Calculated results with some random noise added

| Compound | Space group | System | Method | Remark | Result |
|---|---|---|---|---|---|
| quartz (SiO₂) | P3₂21, trigonal | C(Si)–Cuᵢ center | approximate HSE | C_Si–Cu_i can rearrange into a lower defect | binding energy of the complex (E_F = E_v + E_g/2, positive means attraction) 0.33 eV |
| BN | F-43m | Sc migration by the vacancy mechanism, zinc-blende, on B's site, paired with a vacancy of B, charge -3 | approximate r²SCAN | - | 3D migration barrier 4.52 eV |
| hexagonal La₂O₃ | P3̄m1, trigonal | Ge(La)–Ge(La) center | approximate HSE | - | (0/+2) thermodynamic transition level above the valence band edge 2.71 eV |
| ZrO2 | P21/c | Ga migration by the interstitial mechanism, monoclinic, charge +3 | approximate r²SCAN | - | ΔE_m for migration in the (1 0 0) plane 2.23 eV |
| GaAs | F4̄3m, cubic | gallium-vacancy-assisted migration of gallium-site scandium, zinc-blende, charge state -3 | approximate HSE | - | 3D migration barrier 1.98 eV |
| diamond cubic Si | Fd3̄m, cubic | Au(Si)–Naᵢ center | approximate HSE | - | (-1/0) thermodynamic transition level above the valence band edge 1.01 eV |
| molybdenite (MoS₂) | P6₃/mmc, hexagonal | Ti(Mo)–v(Mo) center | approximate HSE | - | binding energy of the complex (Ti(Mo)⁻¹ + v(Mo)⁻¹ -> (Ti(Mo)–v(Mo))⁻², positive means attraction) 0.38 eV |
| wurtzite AlN | P6₃mc, hexagonal | S(N)–Y(Al) center | approximate HSE | - | binding energy of the complex (neutral defects, positive means attraction) -0.37 eV |
| InGaZnO4 | P2/m | W on In's site next to Zn on Ga's site, an ordered alloy | approximate HSE | - | (0/+1) thermodynamic transition level below the conduction band edge 0 eV |
| wurtzite GaN | P63mc | Mn on Ga's site next to Si on Ga's site | approximate HSE | - | (+1/+2) thermodynamic transition level above the valence band edge 0.35 eV |
| beta-Si3N4 | P63/m | Hf on Si's site next to P on Si's site | approximate HSE | some electrons of Hf_Si–P_Si(-5) may be the host's own; Hf_Si–P_Si(-5) may not be converged | (-5/-3) thermodynamic transition level above the valence band edge 5.72 eV |
| Ge-I | - | N(Ge)–v(Ge) center | approximate HSE | - | (-3/-2) thermodynamic transition level above the valence band edge 0.47 eV |
| m-HfO₂ | - | S(O)–Sc(Hf) center | approximate HSE | a level of S_O–Sc_Hf may be missing | binding energy of the complex (S(O)⁰ + Sc(Hf)⁻¹ -> (S(O)–Sc(Hf))⁻¹, positive means attraction) 0.48 eV |
| BAs | F4̄3m, cubic | arsenic-vacancy-assisted migration of arsenic-site sulfur, zinc-blende, charge state 0 | approximate HSE | In r2SCAN the search met a form with two or more host atoms on other elements' sites, 4.0 eV under the path's top; The program warned of excitonic_instability at the lowest form or on the highest hop, so an electronic state may not be the lowest; At the highest saddle the closed shell isn't the lowest electronic state | 3D migration barrier 6.51 eV |
| alpha-Al2O3 | R-3c | Ga on Al's site next to La on Al's site | approximate HSE | - | (+1/+2) thermodynamic transition level above the valence band edge 0.37 eV |
| ZrSiO₄ | I4₁/amd, tetragonal | F(O)–v(O) center | approximate HSE | - | (-2/-1) thermodynamic transition level above the valence band edge 6 eV |
| ZnTe | F-43m | vacancy of Te next to a vacancy of Te | approximate HSE | v_Te–v_Te can rearrange into a lower defect; v_Te can rearrange into a lower defect | binding energy of the complex (v(Te)⁰ + v(Te)⁰ -> (v(Te)–v(Te))⁰, positive means attraction) 0.54 eV |
| monoclinic Ga₂O₃ | - | Li(Ga)–Liᵢ center | approximate HSE | the host may rearrange around Li_Ga–Li_i(+2) | binding energy of the complex (Li(Ga)⁺¹ + Liᵢ⁺¹ -> (Li(Ga)–Liᵢ)⁺², positive means attraction) 0.78 eV |
| CdTe | F4̄3m, cubic | Hᵢ diffusion, zinc-blende, charge state +1 | approximate r²SCAN | - | 3D migration barrier 0.47 eV |
| 4H-SiC | P6₃mc, hexagonal | Be(Si)–Mg(Si) center | approximate HSE | Be_Si–Mg_Si(-4) may not be converged | (-4/-3) thermodynamic transition level above the valence band edge 2.65 eV |
| InGaAs2 | P-4m2 | Br migration by the interstitial mechanism, ordered zinc-blende, charge -1 | approximate r²SCAN | - | ΔE_m for migration in the (0 0 1) plane 1.25 eV |
| B4 ZnO | - | v(Zn) defect | approximate HSE | - | (0/+1) thermodynamic transition level above the valence band edge 0.44 eV |
| HfZrO₄ | Pc, monoclinic | La(Zr)–Hᵢ center, ordered alloy phase | approximate HSE | - | binding energy of the complex (neutral defects, positive means attraction) 5.16 eV |
| 2H-WS₂ | P6₃/mmc, hexagonal | C(S)–Hᵢ center | approximate HSE | - | binding energy of the complex (neutral defects, positive means attraction) 3 eV |
| GeO₂ | P4₂/mnm, tetragonal | oxygen-vacancy-assisted migration of oxygen-site chlorine, rutile, charge state +3 | approximate r²SCAN | The guest and the vacancy have formal charges of one sign, so they may repel, and be kept together only by the definition | 3D migration barrier 1.82 eV |
| diamond (C) | - | Be(C)–N(C) center | approximate HSE | - | binding energy of the complex (p-type limit, E_F = E_v, positive means attraction) 2.41 eV |
| CaF₂ | Fm3̄m, cubic | O(F)–Y(Ca) center | approximate HSE | - | binding energy of the complex (O(F)⁰ + Y(Ca)⁺¹ -> (O(F)–Y(Ca))⁺¹, positive means attraction) 0.06 eV |